Estimated by a model fitted to DFT

With ML-predicted r2SCAN, we obtain for As_C–V_C pair [0] in SiC (P63mc) (4H) a migration barrier of 4.63 eV.